Machine-learning estimates, not calculations

* P-3m1 Ta2C(0001)/P4/mmm CoPt(001) interface: ML-predicted r2SCAN+rVV10 work of separation W_sep 6.11 J m⁻²
* Pnma BiCuS2(001)/Immm CsO(010) interface: ML-predicted r2SCAN+rVV10 work of separation W_sep 0.53 J m⁻²
* P2/c ScTaO4(010)/R-3c AlF3(01-12) interface: ML-predicted r2SCAN+rVV10 work of separation W_sep 0.86 J m⁻²
* Fm-3m ScAs(100) on Pmc21 AlInN2(110) [wurtzite (10-10)]: ML-predicted r2SCAN+rVV10 (remark: this method failed a lab check: work of separation) work of separation W_sep 1.49 J m⁻²
* I4/mmm WSi2(110)/R-3m RbSmS2(10-11) interface: ML-predicted r2SCAN+rVV10 (remark: this method failed a lab check: work of separation) work of separation W_sep 0.93 J m⁻²
* Pm-3m TbZn(100)/P63/mmc AlTi4N3(0001) interface: ML-predicted r2SCAN+rVV10 work of separation W_sep 3.65 J m⁻²
* Pm-3m CsPbF3(110)/Cmce BaB2Se6(001) interface: ML-predicted r2SCAN+rVV10 work of separation W_sep 0.3 J m⁻²
* Fm-3m PbF2(111)/Fm-3m NiO(100) interface: ML-predicted r2SCAN+rVV10 work of separation W_sep 0.77 J m⁻²
* Pm-3m TbMg(100)/Pm-3m PdCu3(111) interface: ML-predicted r2SCAN+rVV10 work of separation W_sep 3 J m⁻²
* Pnnm InS(010) on P-4m2 AlInAs2(100) [zincblende (110)]: ML-predicted r2SCAN+rVV10 work of separation W_sep 1.32 J m⁻²
* P42/mnm TaO2(100)/Pm-3n V3Ge(111) interface: ML-predicted r2SCAN+rVV10 work of separation W_sep 2.27 J m⁻²
* R3c BiAlO3(11-20)/R3m GeTe(11-20) interface: ML-predicted r2SCAN+rVV10 work of separation W_sep 0.93 J m⁻²
* P63/mmc Ru(10-11)/P6/mmm FeSn(20-21) interface: ML-predicted r2SCAN+rVV10 work of separation W_sep 3.99 J m⁻²
* K(110) on NbSi2(0001) (C40 structure): ML-predicted r2SCAN+rVV10 (remark: this method has passed no lab check, and failed one on pairs that react) work of separation W_sep 0.93 J m⁻²
* P4/mmm TaRu(111)/R-3m SrCN2(01-12) interface: ML-predicted r2SCAN+rVV10 (remark: this method failed a lab check: work of separation) work of separation W_sep 1.65 J m⁻²
* P212121 GeF2(101)/R-3m Ba3Nb2O8(0001) interface: ML-predicted r2SCAN+rVV10 work of separation W_sep 0.79 J m⁻²